Surrogate-model predictions

α-Al2O3, interstitial Fe next to interstitial O by ML-HSE06 => reaction energy gain for Fe_i(+1) + O_i(0) → Fe_i–O_i(+1) 0.97 eV
monoclinic ZrO2, carbon on the oxygen site beside silver on the zirconium site by surrogate HSE06 => energy released by the reaction Ag_Zr(-1) + C_O(+6) → Ag_Zr–C_O(+5) 2.71 eV
wurtzite GaN (P63mc), one Cr atom in an interstitial position next to the Be interstitial by estimated HSE06 => complex binding energy, Be_i(+2) + Cr_i(0) → Be_i–Cr_i(+2) 0.72 eV
rutile SnO2, complex of Fe in place of one Sn atom and P substituting for O by surrogate HSE06 => energy gain upon Fe_Sn(0) + P_O(-1) → Fe_Sn–P_O(-1) 0.53 eV
monoclinic HfO2 (P21/c), In on Hf's site next to interstitial N by ML-predicted HSE06 => equilibrium binding energy at the conduction band's bottom -0.42 eV
bixbyite Sc2O3, nearest-neighbor pair of Zr in place of one Sc atom and C in place of one O atom by surrogate HSE06 => binding energy (positive if they attract) (C_O(+6) + Zr_Sc(+1) → C_O–Zr_Sc(+7)) -1.69 eV
alpha-quartz SiO2 (P3221), complex of substitutional scandium on the silicon sublattice and interstitial potassium by ML-HSE06 => binding energy for E_F pinned at the conduction band's bottom -0.11 eV
wurtzite AlN, Cl on the N site next to interstitial O by ML-predicted HSE06 => binding energy when E_F lies at mid-gap 2.21 eV
bixbyite In2O3 (Ia-3), single Mo atom replacing In and Mo substituting for In on neighbouring sites by surrogate HSE06 => pair binding energy at total charge +4 -1.11 eV
Cu2O (Pn-3m), nearest-neighbour pair of Mn at a site normally held by Cu and a single Sb atom replacing Cu by ML-HSE06 => binding energy for all-neutral constituents 0.35 eV
4H-SiC, O_i defect next to substitutional In on the C site by estimated HSE06 => neutral-state association energy 0.89 eV
molybdenite (MoS2) (P63/mmc), O replacing a S atom paired with an O_i interstitial by ML-estimated HSE06 => energy gain upon O_S(0) + O_i(0) → O_S–O_i(0) 0.44 eV
BN (F-43m), nearest-neighbor pair of Zr in place of one B atom and Ga at a B site by ML-predicted HSE06 => defect-pair binding energy for Ga_B(0) + Zr_B(+1) → Ga_B–Zr_B(+1) -0.06 eV
Si-I, Cr_i-Fe_i complex by estimated HSE06 => binding energy associated with Cr_i(0) + Fe_i(0) → Cr_i–Fe_i(0) 0.56 eV
cubic Y2O3, Mg_Y substitutional defect as a nearest neighbour of interstitial Cl by ML-HSE06 => binding energy (positive if they attract) (Mg_Y(0) + Cl_i(+1) → Mg_Y–Cl_i(+1)) 1.13 eV
bulk 2H-WS2, Ba at a W site next to a Sr_W substitution by ML-HSE06 => complex binding energy for total charge 0 2.28 eV
β-Ga2O3, interstitial Mn immediately neighbouring Cu at an interstitial site by ML-estimated HSE06 => defect-pair binding energy for Cu_i(+1) + Mn_i(0) → Cu_i–Mn_i(+1) 0.39 eV
zircon, ZrSiO4, B at a site normally held by Zr next to a single Ca atom replacing Si by ML-estimated HSE06 => pair binding energy at total charge -2 1.49 eV
ZnTe (F-43m), arsenic replacing a zinc atom next to a Mg_Zn substitution by surrogate HSE06 => binding energy of the pair in charge state 0 0.17 eV
fluorite CeO2, W_Ce-W_Ce pair by ML-predicted HSE06 => binding energy (positive if they attract) (W_Ce(-1) + W_Ce(0) → W_Ce–W_Ce(-1)) 0.73 eV
diamond-cubic Ge (Fd-3m), Te at a Ge site next to a Ge vacancy by surrogate HSE06 => Fermi-level-dependent binding energy at the conduction band's bottom 2.7 eV
rutile GeO2, Li-for-Ge substitution adjacent to a vanadium interstitial defect by ML-estimated HSE06 => pairing energy (Li_{Ge}³⁻ + vanadium_{i}²⁺ ⇌ (Li_{Ge}–vanadium_{i})⁻, isolated defects minus complex) 3.67 eV
zinc-blende ZnSe, Mg replacing a Zn atom next to a C_i interstitial by ML-predicted HSE06 => binding energy (positive if they attract) (Mg_Zn(0) + C_i(+1) → Mg_Zn–C_i(+1)) 0.28 eV
beta-Si3N4 (P63/m), 1NN complex of substitutional C on the N site with a single Zr atom replacing Si by ML-HSE06 => energy lowering upon pairing, C_N(-1) + Zr_Si(0) → C_N–Zr_Si(-1) -0.25 eV
rutile TiO2, Ag at a Ti site next to Sc in place of one Ti atom by ML-HSE06 => binding energy of the neutral pair 0.35 eV
InGaZnO4 (P2/m), W on In's site next to interstitial Mn, an ordered alloy by ML-HSE06 => binding energy (positive if they attract) (Fermi level at the valence band's top) -2.48 eV
cubic BAs, C substituting for As paired with the Ga-on-B substitution at nearest-neighbour distance by ML-HSE06 => binding energy (positive if they attract) (C_As(-1) + Ga_B(0) → C_As–Ga_B(-1)) 0.46 eV
rhombohedral perovskite LaAlO3, nearest-neighbor pair of a H atom at an interstitial site and K substituting for Al by ML-estimated HSE06 => binding energy for K_Al(+1) + H_i(+1) → K_Al–H_i(+2) 0.55 eV
HfZrO4 (Pc), interstitial F atom and one Y atom in place of a host Zr atom on neighbouring sites, an ordered alloy by ML-estimated HSE06 => binding energy for Y_Zr(0) + F_i(+1) → Y_Zr–F_i(+1) 1.05 eV